These calculated values have been blurred a little, so none is exact.

For cubic ScAl3(110) on monoclinic PaOBr3(001) (remark: this method failed a lab check: a barrier's change between two metals on one substrate), the p-type Schottky barrier height at the approximate r2SCAN+rVV10 with HSE06 band edges level of theory is about 1.90 eV.
Estimated p-type Schottky barrier height for monoclinic TaSb2(10-1) on monoclinic ZnV2O6(10-1) (remark: this method failed a lab check: a barrier's change between two metals on one substrate) (approximate r2SCAN+rVV10 with HSE06 band edges): about 2.41 eV.
For Sc2Pt on O-terminated diamond(001) (remark: this method failed its lab check), the p-type Schottky barrier height expected from approximate r2SCAN with HSE06 band edges is about 2.63 eV.
The approximate r2SCAN+rVV10 with HSE06 band edges data give the p-type Schottky barrier height for tetragonal ZrSiSe(001) on rock-salt NiO(100) (remark: this method failed a lab check: a barrier's change between two metals on one substrate) as about 1.6 eV.
The p-type Schottky barrier height for 1L SnS2 supported on Sc(10-10) (remark: the sheet didn't stay whole; this method failed a lab check: a barrier's change between two contacts, against spectra), according to approximate r2SCAN+rVV10 with HSE06 band edges, is about 2.20 eV.
With exchange and correlation described by approximate r2SCAN with hybrid band edges, the valence-edge offset (barrier for holes) for a film of amorphous HfxTi1−xO2 (x = 0.6) on Si (remark: a learned potential made the glass; this method failed its lab check) is 3.2 eV.
System: crystalline Ti3Ta on top of amorphous ZrO2 (remark: a learned potential made the glass; doubtful); functional: approximate r2SCAN with HSE06 band edges; p-type Schottky barrier height: 4.1 eV.
Applied to orthorhombic AuSn4(010) on rutile-type CoF2(110) (remark: this method failed a lab check: a barrier's change between two metals on one substrate), approximate r2SCAN+rVV10 with HSE06 band edges gives the p-type Schottky barrier height as 3.31 eV.
For crystalline Ta3Lu on amorphous HfO2 (remark: a learned potential made the glass; doubtful), approximate r2SCAN with HSE06 band edges gives the p-type Schottky barrier height as about 4.60 eV.
Density functional theory with approximate r2SCAN with HSE06 band edges puts the p-type Schottky barrier height for crystalline TiZrC2 on amorphous HfO2 with 4.5 O/nm² between them (remark: a learned potential made the glass; doubtful) at 4.7 eV.
For a film of amorphous La0.9B0.1O1.5 on GaN (remark: a learned potential made the glass), we find the approximate r2SCAN with hybrid band edges valence-edge offset (barrier for holes) to be about 0.8 eV.
The p-type Schottky barrier height obtained with approximate r2SCAN with HSE06 band edges for crystalline NiPt on amorphous ZrO2 (remark: a learned potential made the glass; doubtful) is 3.1 eV.
With approximate r2SCAN+rVV10 with HSE06 band edges, the p-type Schottky barrier height for P-3m1 Ta2C(01-11) on P42/mnm GeO2(100) (remark: this method failed a lab check: a barrier's change between two metals on one substrate) is about 3.76 eV.
The p-type Schottky barrier height that approximate r2SCAN with HSE06 band edges assigns to the ZrB2/4H-SiC(0001) metal-semiconductor junction (remark: this method failed its lab check) is about 1.84 eV.
